{"formula": "Zr12Pd3In", "sg": "Pmmm", "xc": "ML-r²SCAN", "formation energy per atom [eV per atom]": -0.30}
{"formula": "melt-quenched amorphous Si17.3Ta9.9La7.4Y2.2O41.7N21.5", "xc": "ML-r²SCAN", "remark": "a learned potential made the glass", "estimated E_gap (incl. tail states) [eV]": 2.83}
{"formula": "amorphous yttrium-molybdenum-silicon (60 at.% Y, 9 at.% Mo and 31 at.% Si, mass density 2.538 g cm⁻³)", "xc": "ML-r²SCAN+rVV10", "remark": "a learned potential made the glass", "energy of formation ΔE_f [eV per atom]": -0.28}
{"formula": "amorphous Si27Ge12Sb9Te52", "xc": "ML-r²SCAN+rVV10", "remark": "a learned potential made the glass", "energy of formation ΔE_f [eV per atom]": 0.05}
{"formula": "Nd2NH3", "sg": "P1", "xc": "ML-HSE", "remark": "4f levels left out", "estimated electronic band gap [eV]": 1.94}
{"formula": "LaPO4(010)–La(001) interface", "xc": "ML-r²SCAN+rVV10 with HSE06 band edges", "electron Schottky barrier [eV]": 2.09}
{"formula": "CsLiZrBr6", "sg": "P-31c", "xc": "ML-r²SCAN+rVV10", "m_e* [m_0]": 11.0}
{"formula": "calcium arsenide", "sg": "Pnma", "xc": "ML-r²SCAN+rVV10", "remark": "without LO-TO splitting", "ω_max(Γ) [cm-1]": 252}